Within ML-r2SCAN, NiSi in contact with 4H-SiC (000-1) is found to have an interface energy of 1.94 J/m². a-P (ρ = 2.869 g/cm³) was studied in ML-r²SCAN+rVV10 (remark: a learned potential made the glass), where its formation energy equals 0.28 eV/atom. In<sub>6</sub>MoO<sub>12</sub> (10-14) in R-3 (from the bulk band edges) was studied in ML-HSE06, where its ionization potential equals 7.89 eV. Within ML-r²SCAN+rVV10 with HSE06 band edges, the cubic ScRh<sub>3</sub> (100)/cubic LiF (100) interface (remark: this method failed a lab check) is found to have an electron barrier of 5.06 eV. Pnna SnWO4(010) on P-3m1 CaMg2As2(0001) was studied in ML-r²SCAN+rVV10 (remark: this method failed a lab check), where its work of separation equals 0.65 J/m². cubic LiZnN (110) deposited on cubic InP (111)B, lattice match 3 was studied in ML-r²SCAN+rVV10 with HSE06 band edges, where its valence offset (film less substrate) equals 0.19 eV. Within an ML model of a learned potential, a-Si<sub>0.43</sub>Ta<sub>0.41</sub>Ti<sub>0.16</sub>O<sub>2.205</sub> is found to have a density of 4.33 g/cm³. a-Hf<sub>0.63</sub>Mg<sub>0.22</sub>Zn<sub>0.15</sub>O<sub>1.63</sub> was studied in ML-r²SCAN+rVV10 (remark: a learned potential made the glass), where its formation energy equals -3.35 eV/atom. Within ML-RPBE, Nb<sub>6</sub>Co<sub>7</sub>Rh (01-15) in R-3 is found to have an adsorption energy of C by RPBE of 0.97 eV. Pt8Co2Si in C2/m was studied in ML-r2SCAN, where its bulk modulus equals 239 GPa. Within ML-r2SCAN, In4Zn2Bi in Cmmm is found to have a formation energy of 0.09 eV/atom. Within ML-r2SCAN, Mo<sub>2</sub>N in contact with Cd<sub>2</sub>SeTe (110) is found to have an interface energy of 1.16 J/m². Si0.53125Ge0.46875/InP on Ge(001) was studied in ML-HSE06+SOC (remark: this method failed a lab check), where its hole barrier from the first layer into the second equals 0.45 eV. MoTc<sub>4</sub>Si<sub>3</sub> (112) in C2/m was studied in ML-r2SCAN, where its work function equals 4.68 eV. Li<sub>5</sub>V<sub>4</sub>N<sub>8</sub> (110) in P2 was studied in ML-RPBE, where its adsorption energy of HCOO by RPBE equals -1.70 eV. Within ML-r²SCAN+rVV10 with HSE06 band edges, cubic MgO (100) deposited on tetragonal YVO<sub>4</sub> (110), lattice match 2 is found to have a valence offset (film less substrate) of 1.76 eV.